Estimated by a model fitted to DFT

Q: What does ML-estimated r2SCAN+rVV10 give for ZrRh$_3$ (100) covered by WB (112)?
A: The work of separation is 4.7 J m⁻².

Q: What does ML-estimated r2SCAN+rVV10 give for hexagonal Co (10$\bar{1}$1) covered by Ca (110)?
A: The work of separation is 2.6 J m⁻².

Q: What does ML-estimated r2SCAN+rVV10 give for TiSi$_2$ (001) (Cmcm) covered by Pt (100)?
A: The work of separation is 5.3 J m⁻².

Q: What does ML-estimated r2SCAN+rVV10 give for Fm-3m NbN(100) on Pm-3m AuZn(110)?
A: The work of separation is 1.7 J m⁻².

Q: What does ML-estimated r2SCAN+rVV10 give for YIr$_2$ (111) covered by K (110)?
A: The work of separation is 1.2 J m⁻².

Task: estimate the ML-estimated r2SCAN+rVV10 result for Os (0001)/NaF (110) (remark: this method failed a lab check: a work of adhesion's change between two substrates).
Answer: work of separation 0.6 J m⁻²

Q: What does ML-estimated r2SCAN+rVV10 give for SiGe (110) covered by SrZn$_2$P$_2$ (10$\bar{1}$1)?
A: The work of separation is 0.9 J m⁻².

Q: What does ML-estimated r2SCAN+rVV10 give for TiH$_2$ (101) covered by Nb$_3$Se$_4$ (10$\bar{1}$0)?
A: The work of separation is 1.3 J m⁻².

Q: What does ML-estimated r2SCAN+rVV10 give for Mo$_3$Al$_2$C (100) covered by Hf$_2$Si (001)?
A: The work of separation is 5.2 J m⁻².

Q: What does ML-estimated r2SCAN+rVV10 give for P-6m2 MoP(10-10) on I41/amd Mo2N(001)?
A: The work of separation is 3.1 J m⁻².

Task: estimate the ML-estimated r2SCAN+rVV10 result for AuI (001) covered by Ru (10$\bar{1}$1) (remark: this method failed a lab check: work of separation).
Answer: work of separation 1.3 J m⁻²

Q: What does ML-estimated r2SCAN+rVV10 give for IrSi (011) covered by HfB$_2$ (11$\bar{2}$0)?
A: The work of separation is 4.9 J m⁻².

Q: What does ML-estimated r2SCAN+rVV10 give for IrGe$_4$ (10$\bar{1}$0) covered by Ag (111)?
A: The work of separation is 1.7 J m⁻².

Q: What does ML-estimated r2SCAN+rVV10 give for Fm-3m HfC(100) on Fm-3m Li2Te(111) (remark: this method failed a lab check: work of separation)?
A: The work of separation is 0.5 J m⁻².

Task: estimate the ML-estimated r2SCAN+rVV10 result for NdRhO$_3$ (001) covered by AlAs (110).
Answer: work of separation 2.4 J m⁻²

Task: estimate the ML-estimated r2SCAN+rVV10 result for Nb$_3$B$_4$ (001) covered by Y$_2$BiO$_2$ (103).
Answer: work of separation 2.4 J m⁻²

Q: What does ML-estimated r2SCAN+rVV10 give for WN (10$\bar{1}$0) covered by PdGe (011)?
A: The work of separation is 1.1 J m⁻².

Q: What does ML-estimated r2SCAN+rVV10 give for Mo$_2$B (001) covered by V (110)?
A: The work of separation is 5.6 J m⁻².

Q: What does ML-estimated r2SCAN+rVV10 give for P63/mmc C(0001) on Fm-3m DyH2(111)?
A: The work of separation is 0.8 J m⁻².

Task: estimate the ML-estimated r2SCAN+rVV10 result for P63/mmc Ti2AlN(0001) on Im-3m W(100).
Answer: work of separation 5 J m⁻²

Q: What does ML-estimated r2SCAN+rVV10 give for Ca$_2$ZnN$_2$ (001) covered by LaBi (100) (remark: this method failed a lab check: work of separation)?
A: The work of separation is 0.7 J m⁻².

Q: What does ML-estimated r2SCAN+rVV10 give for VRh$_3$ (100) covered by SrPd$_5$ (0001)?
A: The work of separation is 5 J m⁻².

Q: What does ML-estimated r2SCAN+rVV10 give for Fm-3m TbTe(100) on P4/mmm CoPt(001)?
A: The work of separation is 2.7 J m⁻².

Task: estimate the ML-estimated r2SCAN+rVV10 result for ZnSe (110) covered by Ag$_2$F (10$\bar{1}$0) (remark: this method failed a lab check: work of separation).
Answer: work of separation 1.2 J m⁻²